# Machine-learning estimates (not simulated directly)

[ML-r²SCAN] iridium [Fm-3m], single rhodium impurity atom: solution enthalpy referenced to the pure solute element = -0.1 eV
[ML-r²SCAN] Sr6AcMg2Nb5O22 [P-1]: effective mass of electrons = 1.5 m0